Compound, Symmetry, System, Functional, Remark, Result
PbMn3(As2O7)2, P-43m, -, ML-hybrid DFT (HSE06), -, estimated E_gap 2.75 eV
Bi₂S₃, Pnma, "point defect Sn(Bi), in the growth that favours it most", ML-r²SCAN+rVV10 with HSE06 band edges, further charges may be stable, formation energy (EF = Eg/2) 0.50 eV
Ge(100) contacted by Zr₃Ga₂, -, -, ML-r²SCAN with HSE06 band edges, this method failed a lab check, n-type Schottky barrier height 0.45 eV
MnIn(GaF₄)F₂, C2, -, ML-r²SCAN+U, -, mh 3.15 m_e
SrNb₂O₆, P2₁/c, point defect W(Nb), ML-r²SCAN with HSE06 band edges, further charges may be stable, E(0/+1) - E_VBM 3.96 eV
Cu, -, molybdenum dissolved at low concentration, ML-DFT (r2SCAN), -, solution energy referenced to the solute's elemental chemical potential 2.04 eV
interface between Hf₀.₇Nb₀.₃O₂.₁₅ and GaN, -, -, ML-r²SCAN with hybrid band edges, a learned potential made the glass; this method failed a lab check, ΔEc (Hf₀.₇Nb₀.₃O₂.₁₅ relative to GaN) 1.22 eV
MgGe₂C₂, C2/m, -, ML-r²SCAN+rVV10, -, estimated E_gap 0.00 eV
Sr₂RhPtGa₄, Amm2, -, ML-DFT (r2SCAN), -, plasma frequency ωp 4.32 eV
MgZn₂Te₃, Cc, point defect Li(Mg), ML-hybrid DFT (HSE06), further charges may be stable, E(-1/0) - E_VBM 0.09 eV
NaVP₂S₆, Fdd2, (3 1 0)-oriented surface, ML-DFT-LDA, -, valence band maximum below the vacuum level 5.69 eV
Co₆Ni₆H₅, P3̄m1, -, ML-DFT (r2SCAN), -, ΔEf 0.04 eV atom⁻¹